Rough figures, taken from calculations and perturbed at random

HfO₂ (Pca2₁, orthorhombic), Al_Hf–Al_Hf
functional: approximate HSE06 hybrid DFT
remark: the host may rearrange around Al_Hf–Al_Hf(0)
complex binding energy for neutral defects (energy cost of separating the pair): 1.03 eV